Provenance: each value below was estimated by a machine-learned model emulating the named method, and none was calculated or measured. Some random noise has been added.

Method: ML-predicted HSE06; property: neutral complex binding energy; structure: a single Mo atom replacing Si as a nearest neighbour of a single Ag atom replacing N in orthorhombic Si2N2O; value: 2.0 eV.
Turning to P on the O sublattice directly beside Bi occupying one Ge site in rutile GeO2, the ML-predicted HSE06 neutral complex binding energy amounts to 2.9 eV.
Property: pair stabilization energy (energy saved by combining two neutral defects into a neutral complex); system: the nearest-neighbour configuration of In occupying one Ga site and a single Nb interstitial in GaSb (F-43m); ML-predicted HSE06 value: 0.8 eV.
In the case of an extra Mn atom between lattice sites immediately neighbouring Ca occupying one Al site in zinc-blende AlAs, the complex binding energy (sum of the two neutral formation energies minus that of the neutral pair) from ML-predicted HSE06 is 1.96 eV.
The binding energy obtained with ML-predicted HSE06 for the nearest-neighbour configuration of one vanadium atom in an interstitial position and interstitial N in hafnon, HfSiO4 (remark: all defects neutral) is 5.6 eV.
According to ML-predicted HSE06, the neutral complex binding energy for the 1NN complex of a single Na adatom with the Ti_Mo substitutional defect in monolayer MoS2 equals about 2.1 eV.
[ML-predicted HSE06] The neutral binding energy (referenced to the two isolated neutral defects, positive if pairing is favoured) for the nearest-neighbour configuration of an extra Au atom between lattice sites and the Cd monovacancy in zinc-blende CdTe is about 1.6 eV.
For a single Sc interstitial with the Li_i defect as its nearest neighbour in CeO2, the binding energy (neutral pair relative to its separate neutral parts, positive if bound) expected from ML-predicted HSE06 is about 1.0 eV.
Note that the ML-predicted HSE06 neutral complex binding energy for a defect pair in fluorite CaF2 with Ni at an interstitial site next to the Mn_i defect is 0.86 eV.
We report the ML-predicted HSE06 pairing energy (isolated neutral defects minus neutral pair, positive if bound) for the nearest-neighbour pair of Bi on the Ga sublattice and interstitial Pd in β-Ga2O3 as 0.60 eV.
Estimated neutral complex binding energy for an interstitial Hf atom as a nearest neighbour of a single Cu interstitial in SiC (F-43m) (ML-predicted HSE06): 1.5 eV.
With exchange and correlation described by ML-predicted HSE06, the defect-pair binding energy for an interstitial Mo atom and a single Mo interstitial on neighbouring sites in GaSb (remark: all defects neutral) is 1.28 eV.
The ML-predicted HSE06 association energy (energy released on pairing, with all species neutral) for an extra Mn atom between lattice sites paired with a single Mn interstitial at nearest-neighbour distance in cuprite Cu2O is 3.5 eV.
Density functional theory with ML-predicted HSE06 puts the pair dissociation energy (energy needed to split the neutral pair into isolated neutral defects) for the first-neighbour pair formed by an extra F atom on the monolayer and a single Cl atom replacing S in monolayer WS2 at 2.0 eV.
For a system consisting of zinc-blende ZnTe containing the Al interstitial and substitutional Bi on the Te site as nearest neighbours, the ML-predicted HSE06 binding energy (separated minus paired, all defects neutral) is 2.7 eV.
